Machine-learning estimates, not calculations

Q: What does estimated hybrid DFT (HSE06) give for the Y–Li complex (Y$_\text{Si}$–Li$_\text{i}$) in low quartz (SiO$_{2}$)?
A: The complex binding energy ((Y$_\text{Si}$-Li$_\text{i}$)$^{•}$ formed from Y$_\text{Si}^{×}$ + Li$_\text{i}^{•}$, positive if bound) is 0.72 eV.

Q: What does ML-estimated hybrid DFT (HSE06) give for the Li–N complex (Li$_\text{Hf}$–N$_\text{O}$) in monoclinic HfO$_{2}$ (space group P2$_{1}$/c)?
A: The complex binding energy ((Li$_\text{Hf}$-N$_\text{O}$)′′ formed from Li$_\text{Hf}$′ + N$_\text{O}$′, positive if bound) is 1.42 eV.

Q: What does surrogate hybrid DFT (HSE06) give for the Cd–Zn complex (Cd$_\text{Sn}$–Zn$_\text{Sn}$) in rutile SnO$_{2}$ (space group P4$_{2}$/mnm) (remark: shallow levels aren't counted)?
A: The (1+/0) charge transition level above the VBM is 0.33 eV.

Q: What does ML-estimated DFT (r2SCAN) give for Br migration by the interstitial mechanism in YF3 (space group Pnma) (orthorhombic, charge -1)?
A: The migration barrier is 0.92 eV.

Task: estimate the ML-hybrid DFT (HSE06) result for Sc on C's site next to Sc on Si's site in 4H-SiC (space group P63mc).
Answer: complex binding energy ((Sc$_\text{C}$-Sc$_\text{Si}$)$^{•••}$ formed from Sc$_\text{C}^{••}$ + Sc$_\text{Si}^{×}$ + h⁺, positive if bound) 1.9 eV

Task: estimate the surrogate hybrid DFT (HSE06) result for the F–O complex (F$_\text{i}$–O$_\text{i}$) in zinc-blende AlAs (remark: shallow levels aren't counted).
Answer: (1+/1−) charge transition level above the VBM 0.62 eV

Task: estimate the estimated hybrid DFT (HSE06) result for interstitial Co next to interstitial Ni in diamond-cubic Ge (space group Fd-3m).
Answer: complex binding energy (Fermi energy at mid-gap, positive if bound) 0.11 eV

Task: estimate the ML-predicted hybrid DFT (HSE06) result for the P–Na complex (P$_\text{Si}$–Na$_\text{i}$) in β-Si$_{3}$N$_{4}$ (remark: shallow levels aren't counted).
Answer: (0/2−) charge transition level above the VBM 4.37 eV

Task: estimate the surrogate hybrid DFT (HSE06) result for the Si–N complex (Si$_\text{Ti}$–N$_\text{i}$) in anatase TiO$_{2}$.
Answer: complex binding energy ((Si$_\text{Ti}$-N$_\text{i}$)′ formed from Si$_\text{Ti}^{×}$ + N$_\text{i}$′, positive if bound) 0.41 eV

Q: What does estimated DFT (r2SCAN) give for Mo migration by the vacancy mechanism in TiN (space group Fm-3m) (rock-salt, on N's site, paired with a vacancy of N)?
A: The migration barrier is 3.85 eV.

Task: estimate the ML-estimated hybrid DFT (HSE06) result for the Li–H complex (Li$_\text{Al}$–H$_\text{i}$) in sapphire (Al$_{2}$O$_{3}$) (remark: shallow levels aren't counted).
Answer: (0/1−) charge transition level below the CBM 6.96 eV

Q: What does ML-hybrid DFT (HSE06) give for the C–K complex (C$_\text{B}$–K$_\text{i}$) in cubic BAs?
A: The complex binding energy (Fermi energy at the valence band edge, positive if bound) is -0.45 eV.

Task: estimate the ML-estimated hybrid DFT (HSE06) result for the Mo–Si complex (Mo$_\text{W}$–Si$_\text{W}$) in 2H-WSe$_{2}$.
Answer: complex binding energy (Fermi energy at mid-gap, positive if bound) -0.13 eV

Task: estimate the ML-predicted DFT (r2SCAN) result for La migration by the vacancy mechanism in NiSi2 (space group Fm-3m) (fluorite-type, on Ni's site, paired with a vacancy of Ni).
Answer: migration barrier 3.35 eV

Task: estimate the estimated hybrid DFT (HSE06) result for the vacancy–K complex (V$_\text{O}$–K$_\text{i}$) in B4 ZnO (remark: shallow levels aren't counted).
Answer: (3+/1+) charge transition level below the CBM 1.4 eV

Task: estimate the surrogate DFT (r2SCAN) result for O-vacancy-assisted migration of O-site S in SnO (space group P4/nmm) (tetragonal, q = 0).
Answer: migration barrier 2.05 eV